SrSb2O6(10-12) (P-31m) with a CaSnO3(010) (Pnma) overlayer by ML-r2SCAN+rVV10 (remark: this method failed a lab check) => ideal work of separation 1.75 J/m^2
TiP2S6(100) (Fdd2) with a MgB2(0001) (P6/mmm) overlayer by ML-r2SCAN+rVV10 (remark: this method failed a lab check) => ideal work of separation 1.71 J/m^2
Si(111) (Fd-3m) with a Bi4Se3(0001) (R-3m) overlayer by ML-r2SCAN+rVV10 (remark: this method failed a lab check) => ideal work of separation 1.35 J/m^2
HfC(100) (Fm-3m) with a ScRh3(100) (Pm-3m) overlayer by ML-r2SCAN+rVV10 (remark: this method failed a lab check) => ideal work of separation 3.49 J/m^2
Pm-3m ScRh3(100) on P21/c Ba2TiO4(10-1) by ML-r2SCAN+rVV10 (remark: this method failed a lab check) => ideal work of separation 1.52 J/m^2
YAlO3(001) (Pnma) with a ScF3(110) (Pm-3m) overlayer by ML-r2SCAN+rVV10 (remark: this method failed a lab check) => ideal work of separation 2.43 J/m^2
P-3m1 Pr2O3(01-11) on P-3m1 SrMg2As2(0001) by ML-r2SCAN+rVV10 (remark: this method failed a lab check) => ideal work of separation 1.14 J/m^2
InPO4(001) (Cmcm) with a La2Zr2O7(110) (Fd-3m) overlayer by ML-r2SCAN+rVV10 (remark: this method failed a lab check) => ideal work of separation 1.41 J/m^2
Ga2O3(01-12) (R-3c) with an In(110) (I4/mmm) overlayer, lattice match 2 by ML-r2SCAN+rVV10 (remark: this method failed a lab check) => ideal work of separation 0.88 J/m^2
P-43m Cu3NbSe4(110) on Cm InGa3N4(010) [wurtzite (11-20)] by ML-r2SCAN+rVV10 (remark: this method failed a lab check) => ideal work of separation 0.91 J/m^2
Bi2Al4O9(100) (Pbam) with a MgGeO3(010) (C2/c) overlayer by ML-r2SCAN+rVV10 (remark: this method failed a lab check) => ideal work of separation 0.31 J/m^2
Y2BiO2(001) (I4/mmm) with a SiO2(101) (I-42d) overlayer by ML-r2SCAN+rVV10 (remark: this method failed a lab check) => ideal work of separation 2.87 J/m^2
Ba2ZrS4(001) (I4/mmm) with a Pt3Ge2(100) (Pnma) overlayer by ML-r2SCAN+rVV10 (remark: this method failed a lab check) => ideal work of separation 1.35 J/m^2
CdF2(110) (Fm-3m) with a C(100) (Fd-3m) overlayer, lattice match 3 by ML-r2SCAN+rVV10 (remark: this method failed a lab check) => ideal work of separation 1.02 J/m^2
MgSb2O6(100) (P42/mnm) with an InGaZnO4(11-20) (R3m) overlayer by ML-r2SCAN+rVV10 (remark: this method failed a lab check) => ideal work of separation 1.20 J/m^2
KSmS2(0001) (R-3m) with a ZnSnP2(110) (I-42d) overlayer by ML-r2SCAN+rVV10 (remark: this method failed a lab check) => ideal work of separation 0.24 J/m^2
Ag2O(110) (Pn-3m) with a Hf3Si2(100) (P4/mbm) overlayer by ML-r2SCAN+rVV10 (remark: this method failed a lab check) => ideal work of separation 5.61 J/m^2
NbFeSb(100) (F-43m) with a NiSi2(111) (Fm-3m) overlayer by ML-r2SCAN+rVV10 (remark: this method failed a lab check) => ideal work of separation 2.69 J/m^2
I4/mmm Sr4P2O(001) on P4/mmm SrNb4O6(001) by ML-r2SCAN+rVV10 (remark: this method failed a lab check) => ideal work of separation 1.32 J/m^2
Fe2B(101) (I4/mcm) with a Pd5B2(100) (C2/c) overlayer by ML-r2SCAN+rVV10 (remark: this method failed a lab check) => ideal work of separation 3.74 J/m^2
MoTe2(0001) (P63/mmc) with a TaO2(110) (P42/mnm) overlayer by ML-r2SCAN+rVV10 (remark: this method failed a lab check) => ideal work of separation 0.42 J/m^2
Fm-3m NaBr(100) on P-43m Cu3NbSe4(110), fit 3 by ML-r2SCAN+rVV10 (remark: this method failed a lab check) => ideal work of separation 0.44 J/m^2
Fm-3m TaN(100) on I4/mmm NbGa3(101) by ML-r2SCAN+rVV10 (remark: this method failed a lab check) => ideal work of separation 2.35 J/m^2
GdScO3(001) (Pnma) with a FeCo(110) (Pm-3m) overlayer by ML-r2SCAN+rVV10 (remark: this method failed a lab check) => ideal work of separation 1.95 J/m^2
P-3m1 Nd2O2Se(0001) on C2/c Ta2O5(100) by ML-r2SCAN+rVV10 (remark: this method failed a lab check) => ideal work of separation 1.61 J/m^2
Po(100) (Pm-3m) with a ZnCN2(110) (I-42d) overlayer by ML-r2SCAN+rVV10 (remark: this method failed a lab check) => ideal work of separation 0.36 J/m^2
Bi2S3(100) (Pnma) with a PbBr2(001) (Pnma) overlayer by ML-r2SCAN+rVV10 (remark: this method failed a lab check) => ideal work of separation 0.31 J/m^2
Ag2BaS2(0001) (P-3m1) with a SrCO3(101) (Pnma) overlayer by ML-r2SCAN+rVV10 (remark: this method failed a lab check) => ideal work of separation 0.60 J/m^2
WC(10-11) (P-6m2) with a BaB2O4(11-20) (R3c) overlayer by ML-r2SCAN+rVV10 (remark: this method failed a lab check) => ideal work of separation 1.55 J/m^2
AgLaOS(001) (P4/nmm) with a LiCl(100) (Fm-3m) overlayer by ML-r2SCAN+rVV10 (remark: this method failed a lab check) => ideal work of separation 0.54 J/m^2
Ag2SO4(001) (Fddd) with a Bi2Al4O9(010) (Pbam) overlayer by ML-r2SCAN+rVV10 (remark: this method failed a lab check) => ideal work of separation 0.56 J/m^2
ThOSe(001) (P4/nmm) with a Nd2O2Te(103) (I4/mmm) overlayer by ML-r2SCAN+rVV10 (remark: this method failed a lab check) => ideal work of separation 0.90 J/m^2